At the ML-r²SCAN+rVV10 level, Cl8 Ge3 Tl2 (space group #166) shows a net magnetic moment μ of 0.000 Bohr magnetons per atom.

At the ML-r2SCAN level, F5 Na1 O1 Se1 (space group #1) shows a net magnetic moment μ of 0.000 Bohr magnetons per atom.

According to ML-r2SCAN, Ba1 Ir1 O10 Rh3 (space group #162) has a net magnetic moment μ of 0.001 Bohr magnetons per atom.

At the ML-r²SCANh level, Bi1 Cd1 P1 (space group #24) shows a net magnetic moment μ of 0.000 Bohr magnetons per atom.

At the ML-revTPSS level, Tc2FeSi (space group Pmn21) shows a net magnetic moment μ of 0.000 Bohr magnetons per atom.

According to ML-r2SCAN, Cu6 Ir2 Pd15 Sb1 (space group #189) has a net magnetic moment μ of 0.011 Bohr magnetons per atom.

At the ML-HSE06+D3 level, BaPH (space group R3m) shows a net magnetic moment μ of 0.000 Bohr magnetons per atom.

At the ML-r2SCAN level, Cd2 Cr1 Pa1 Se6 (space group #146) shows a net magnetic moment μ of 0.225 Bohr magnetons per atom.

At the ML-r²SCAN+rVV10 level, Na2 Se3 Ta1 (space group #2) shows a net magnetic moment μ of 0.000 Bohr magnetons per atom.

According to ML-r2SCAN, ordered K0.75Rb2.25S2 (space group #155) has a net magnetic moment μ of 0.000 Bohr magnetons per atom.

At the ML-r2SCAN level, Au8 Be5 Co1 Cu1 Ni3 (space group #26) shows a net magnetic moment μ of 0.001 Bohr magnetons per atom.

At the ML-r2SCAN level, K2 O17 Po4 Zn6 Zr1 (space group #2) shows a net magnetic moment μ of 0.000 Bohr magnetons per atom.

According to ML-r2SCAN, Al2 Co1 Mn6 Sb3 Sc4 Tc2 (space group #6) has a net magnetic moment μ of 0.001 Bohr magnetons per atom.

According to ML-r2SCAN, N1 S1 Sc3 (space group #148) has a net magnetic moment μ of 0.002 Bohr magnetons per atom.

At the ML-r²SCAN+rVV10 level, Ca2AgPbCl8 (space group P-1) shows a net magnetic moment μ of 0.001 Bohr magnetons per atom.

According to ML-r²SCAN+rVV10, Ca1 Nd1 Zr3 (space group #107) (remark: 4f moments left out) has a net magnetic moment μ of 0.001 Bohr magnetons per atom.